Estimated by a model fitted to DFT

Task: estimate the ML-estimated HSE06 hybrid DFT result for Fe on Al's site next to Fe on Al's site in wurtzite AlN (space group P63mc).
Answer: binding energy Eb ((Fe_Al–Fe_Al)′ from Fe_Al′ + Fe_Al×, positive if bound) 0.28 eV

Task: estimate the estimated HSE06 hybrid DFT result for the fluorine–potassium complex (F_i–K_i) in cubic diamond (C).
Answer: binding energy Eb ((F_i–K_i)× from F_i′ + K_i•, positive if bound) 1.59 eV

Task: estimate the ML-estimated HSE06 hybrid DFT result for Cl on O's site next to Re on Zr's site in monoclinic ZrO2 (space group P21/c).
Answer: binding energy Eb (neutral pair from neutral constituents, positive if bound) 0.95 eV

Q: What does estimated HSE06 hybrid DFT give for Nb on Ga's site next to Ta on Ga's site in wurtzite GaN (space group P63mc)?
A: The binding energy Eb ((Nb_Ga–Ta_Ga)• from Nb_Ga× + Ta_Ga•, positive if bound) is 0.66 eV.

Q: What does estimated HSE06 hybrid DFT give for the phosphorus–chlorine complex (P_As–Cl_i) in cubic AsB (space group F-43m, No. 216)?
A: The binding energy Eb ((P_As–Cl_i)× from P_As× + Cl_i×, positive if bound) is 0.53 eV.

Q: What does ML-predicted HSE06 hybrid DFT give for the lutetium–iron complex (Lu_Ge–Fe_i) in rutile GeO2?
A: The binding energy Eb (Fermi energy at mid-gap, positive if bound) is 1.2 eV.

Task: estimate the ML-HSE06 hybrid DFT result for the chlorine–palladium complex (Cl_C–Pd_Si) in 3C-CSi (space group F-43m, No. 216).
Answer: binding energy Eb ((Cl_C–Pd_Si)• from Cl_C•• + Pd_Si′, positive if bound) 3.2 eV

Task: estimate the estimated HSE06 hybrid DFT result for the boron–yttrium complex (B_Mg–Y_Mg) in MgO.
Answer: binding energy Eb (neutral pair from neutral constituents, positive if bound) 1.46 eV

Task: estimate the ML-HSE06 hybrid DFT result for the boron–lithium complex (B_Al–Li_i) in alpha-Al2O3 (space group R-3c, No. 167).
Answer: binding energy Eb ((B_Al–Li_i)′′′ from B_Al′′ + Li_i′, positive if bound) 1.75 eV

Q: What does surrogate HSE06 hybrid DFT give for the nitrogen–vacancy complex (N_O–V_Hf) in monoclinic HfO2 (space group P21/c, No. 14)?
A: The binding energy Eb ((N_O–V_Hf)• from N_O• + V_Hf×, positive if bound) is 5.13 eV.

Task: estimate the ML-HSE06 hybrid DFT result for the chlorine–scandium complex (Cl_Se–Sc_Zn) in SeZn.
Answer: binding energy Eb ((Cl_Se–Sc_Zn)× from Cl_Se• + Sc_Zn• + 2 e⁻, positive if bound) 0.08 eV

Task: estimate the surrogate HSE06 hybrid DFT result for the carbon–lithium complex (C_N–Li_B) in hexagonal BN.
Answer: binding energy Eb (neutral pair from neutral constituents, positive if bound) 1.37 eV

Task: estimate the ML-estimated HSE06 hybrid DFT result for Cd on In's site next to Mn on Ga's site in InGaZnO4 (space group P2/m) (an ordered alloy).
Answer: binding energy Eb (neutral pair from neutral constituents, positive if bound) 1 eV

Q: What does estimated HSE06 hybrid DFT give for the iodine–tungsten complex (I_O–W_Y) in bixbyite O3Y2?
A: The binding energy Eb ((I_O–W_Y)′ from I_O′ + W_Y×, positive if bound) is 1.65 eV.

Q: What does ML-HSE06 hybrid DFT give for the titanium–cobalt complex (Ti_Ga–Co_i) in β-Ga2O3?
A: The binding energy Eb (Fermi level at the host's own trapped hole's level, positive if bound) is -0.93 eV.

Task: estimate the surrogate HSE06 hybrid DFT result for the bromine–oxygen complex (Br_Si–O_i) in Si.
Answer: binding energy Eb ((Br_Si–O_i)••• from Br_Si••• + O_i×, positive if bound) 0.3 eV